- K2AgTe2Se4F27 (P-1, no. 2): ML-r2SCAN total (electronic + ionic) dielectric constant 7
- Cu5SiAsS7 (P2_1, no. 4): ML-r2SCAN and HSE06 clamped-ion dielectric permittivity ε(∞) 7.9
- (010)-oriented alpha-BiTaO4 surface: ML-RPBE ΔE_O (RPBE) 3.2 eV
- β-Al0.5In0.25Ga1.25O3/β-Al1.25In0.25Ga0.5O3 heterostructure, pseudomorphic on β-Ga2O3(001): an ML model of a dielectric-dependent hybrid+SOC (remark: this method failed a lab check) valence-band edge of β-Al0.5In0.25Ga1.25O3 above that of β-Al1.25In0.25Ga0.5O3 0.3 eV
- Ia-3 Lu2O3 (110) with a P4/mmm FePd (001) overlayer: ML-r2SCAN+rVV10 with HSE06 band edges (remark: this method failed a lab check) n-type SBH 1.6 eV
- TiCuAuZn (F-43m), (331) surface: ML-r2SCAN surface energy γ 1.7 J/m^2
- InAlO3 (R-3), (10-11) surface, from the bulk band edges: ML-HSE06 E_vac − E_VBM 8.5 eV
- MgNiIn4 (Pm-3m, no. 221): ML-r2SCAN+rVV10 estimated E_gap 0.0 eV